In0.9375Al0.0625Sb/AlAs0.1875Sb0.8125 on InSb(110) by ML-HSE06 with spin–orbit coupling (remark: this method failed a lab check) → hole barrier from the first layer into the second 0.19 eV
hexagonal Hf6RuGe2 (10-11) (P-62m, no. 189) by ML-RPBE → adsorption energy of Cl by RPBE -2.69 eV
SrPdIn2 (Cmcm), (010) surface by an ML model of the study of adsorption in HSE06 (starting from r2SCAN's structures) → adsorption energy of H by HSE06 -0.06 eV
Si3Ge–a-Hf0.6Y0.4O1.8 interface by ML-r2SCAN with hybrid band edges (remark: a learned potential made the glass; this method failed a lab check) → electron barrier 1.92 eV
orthorhombic CsYCu2OI4 (Pmm2, no. 25) by ML-DFT (r2SCAN) → shear modulus 8.4 GPa
amorphous strontium silicon oxynitride (Sr0.56Si0.44O0.812N0.418) by ML-DFT (r2SCAN) (remark: a learned potential made the glass) → formation energy -2.45 eV/atom
rhombohedral La2Mo3Zn8Al6 (11-20) (R-3m, no. 166) by ML-DFT (r2SCAN) → surface energy 1.52 J/m²
monoclinic Ba4LaPt3O12 (C2/m, no. 12) by ML-DFT (r2SCAN) → plasma frequency 0.62 eV
trigonal SrRuV2O8 (P-3, no. 147) by ML-DFT (r2SCAN) → hole mass 8.7 m_e
monoclinic Gd(ClO3)3 (P21/c, no. 14), Mg_Gd center by ML-r2SCAN with HSE06 band edges (remark: further charges may be stable) → transition level above valence band (0/-1) 1.92 eV
C2/m TaSb2(20-1) on Fm-3m K2Se(110), fit 2 by ML-r2SCAN+rVV10 with HSE06 band edges (remark: this method failed a lab check) → electron barrier 1.10 eV
MoSi2N4 monolayer on an Ir(110) electrode by ML-r2SCAN+rVV10 with HSE06 band edges (remark: this method failed a lab check) → electron barrier 0.28 eV
monoclinic Sn4TeSe3 (001) (Pm, no. 6), from the bulk band edges by ML-hybrid DFT (HSE06) → ionization potential 4.57 eV
K4V2O7 (C2/m) by ML-DFT (r2SCAN) → hole mass 7.4 m_e
Zr5In6 (Cmme) by ML-DFT (r2SCAN) → energy of formation -0.35 eV per atom
rhombohedral CuInSn2 (R3m, no. 160) by ML-DFT (r2SCAN) → bulk modulus 58 GPa